Surrogate-model predictions

1. Sr(111) on ZrO2(100) (polar orthorhombic hafnia structure): estimated r2SCAN+rVV10 (remark: this method failed a lab check: a work of adhesion's change between two substrates) work of separation 1.47 J/m²
2. hexagonal niobium gallium carbide (0001)/face-centered cubic gold(111) junction: estimated r2SCAN+rVV10 work of separation 4.12 J/m²
3. CrB-type tantalum monoboride (111)/cubic AuZn(100) junction: estimated r2SCAN+rVV10 work of separation 3.19 J/m²
4. cubic LiZn(110)/hexagonal Ti$_{3}$Se$_{4}$(10$\bar{1}$0) junction: estimated r2SCAN+rVV10 work of separation 1.21 J/m²
5. cubic TiPtGe(110)/orthorhombic lanthanum yttrium oxide (100) junction: estimated r2SCAN+rVV10 work of separation 2.56 J/m²
6. Mn5Si3-type pentatitanium trisilicide (10$\bar{1}$0)/FeB-type titanium monoboride (101) junction: estimated r2SCAN+rVV10 work of separation 4.38 J/m²
7. B35 CoSn(0001)/hexagonal aluminum nitride (0001)A junction: estimated r2SCAN+rVV10 (remark: this method failed a lab check: work of separation) work of separation 2.76 J/m²
8. monoclinic niobium diantimonide (001)/cubic lanthanum aluminate (110) junction: estimated r2SCAN+rVV10 (remark: this method failed a lab check: work of separation) work of separation 1.96 J/m²